## Ge3Au2 (P4/m), (121) surface
ML-RPBE results
hydrogen adsorption energy calculated with the RPBE functional: 0.04 eV

## NiCuGa2(1 0 2) (P4/mmm, No. 123)
an ML model of the study of adsorption in HSE06+D4 (starting from r²SCAN's structures) results
N adsorption energy (HSE06+D4): 0.85 eV

## Y7Pt(10-11) (R3m, No. 160)
ML-RPBE results
carbon adsorption energy calculated with the RPBE functional: 0.95 eV

## Mn3FeRh6 (Cm), (010) surface
an ML model of the study of adsorption in HSE06+D4 (starting from r²SCAN's structures) results
O adsorption energy (HSE06+D4): -0.53 eV

## Na4FeAg3Ge4(0 0 1) (P-4m2, No. 115)
an ML model of the study of adsorption in HSE06+D4 (starting from r²SCAN+rVV10's structures) results
S adsorption energy (HSE06+D4): -1.19 eV

## Na2Hf6N7(10-14) (R-3m, No. 166)
ML-RPBE results
chlorine adsorption energy calculated with the RPBE functional: -2.47 eV

## As2O5 (C2/c), (100) surface
an ML model of the study of adsorption in HSE06+D4 (starting from r²SCAN+rVV10's structures) results
O adsorption energy (HSE06+D4): 3.93 eV

## Na6La5Cu(1 0 -1) (C2/m, No. 12)
an ML model of the study of adsorption in HSE06 (starting from r²SCAN's structures) results
S adsorption energy (HSE06): -3.30 eV

## AuGa(1 1 0) (Pm-3m, No. 221)
ML-RPBE results
nitrogen adsorption energy calculated with the RPBE functional: 1.32 eV

## In2SiS(1 1 0) (I-42d, No. 122)
ML-r2SCAN results
r²SCAN adsorption energy of CH3: 0.45 eV

## La3Ir(0 1 0) (Pnma, No. 62)
ML-RPBE results
hydrogen adsorption energy calculated with the RPBE functional: -0.72 eV

## AgCd2InSe4(1 0 1) (I-42m, No. 121)
ML-r2SCAN results
r²SCAN adsorption energy of OH: 0.97 eV

## Mg2In6Sn (P-1), (001) surface
an ML model of the study of adsorption in HSE06 (starting from r²SCAN's structures) results
ΔE_ads(COOH) at the HSE06 level: -0.32 eV

## ReAl(1 1 2) (P4/nmm, No. 129)
ML-r2SCAN results
r²SCAN adsorption energy of OOH: 2.40 eV

## Rh2TlBi (P-6m2), (10-11) surface
an ML model of the study of adsorption in HSE06+D4 (starting from r²SCAN+rVV10's structures) results
H adsorption energy (HSE06+D4): -0.53 eV

## Zn12YHfTi4O7N11 (Pc), (010) surface
an ML model of the study of adsorption in HSE06+D4 (starting from r²SCAN+rVV10's structures) results
CO adsorption energy (HSE06+D4): -1.14 eV

## Au2CaBi(10-10) (P-6m2, No. 187)
ML-r2SCAN results
H adsorption energy (r2SCAN): -0.01 eV

## Hf6Ga2Ti (C2/m), (010) surface
ML-RPBE results
DFT-RPBE OH adsorption energy: -2.23 eV

## SmAuGa3(0 0 1) (I4mm, No. 107)
ML-RPBE results
DFT-RPBE NH adsorption energy: -0.24 eV

## Mg8IrCu7Al8 (F-43m), (111) surface
an ML model of the study of adsorption in HSE06 (starting from r²SCAN's structures) results
O adsorption energy (HSE06): -1.63 eV

## Y12Ni6Te(1 0 0) (Im-3, No. 204)
ML-RPBE results
oxygen adsorption energy calculated with the RPBE functional: -3.30 eV

## K2BiNbO6(1 1 0) (Pmc2_1, No. 26)
an ML model of the study of adsorption in HSE06+D4 (starting from r²SCAN's structures) results
H2O adsorption energy (HSE06+D4): -1.16 eV

## SnMo6S8(2-1-16) (R-3, No. 148)
ML-r2SCAN results
r²SCAN adsorption energy of NH3: -1.17 eV

## Pd7S4(0 0 1) (P2_12_12, No. 18)
ML-r2SCAN results
H adsorption energy (r2SCAN): -0.30 eV